Estimates, from a fitted model

For each compound: ML-estimated formation enthalpy [eV per atom]; ML-estimated modulus of elasticity [GPa]; ML-estimated Debye θ [K]
ZnPt2In -0.58, 140, 240
Eu0.9Ba0.1O -3.13, 130, 330
V1.98Mo0.02O3 -2.55, 220, 590
cesium tetrachloroaurate -1.09, 13, 110
CuAlNb -0.32, 220, 420
InLiCl4 -1.59, 21, 190
NaH2BrO -1.36, 27, 260
Gd2TeO5 -2.88, 110, 320
Li3Re 0.13, 42, 260
NaBrO2 -0.76, 32, 240
Rh17Eu2 -0.14, 260, 360
K2IBrCl2 -1.45, 15, 140
Ba2Ga2PdBr12 -1.49, 21, 140
Sr2SO -2.73, 100, 320
Nb3Zn5 -0.20, 210, 400
AgYCl4 -1.96, 26, 180
CoGa4Nd -0.52, 140, 350
SrFeCu2S4 -0.93, 59, 280
AgTiNO -1.47, 140, 360
silver arsenide 0.03, 65, 190
Ti6Si5 (Ibam) -0.82, 250, 600
GeO -1.41, 74, 380
MgCeRb2O4 -2.78, 110, 360
FeGd -0.05, 80, 240